formula  symmetry  functional  remark  lead of parallel spins over the best other order [meV per magnetic atom]
K4Rb2Pu2Cu2O11  P-1  ML-r2SCAN  -  -3
TaV3Mo6  P-1  ML-r2SCAN  -  -3
Fr2HoCu3F11  Cc  ML-r2SCAN+U  4f moments left out  -16
Ni2GaGe2  Immm  ML-r2SCAN+rVV10  -  -2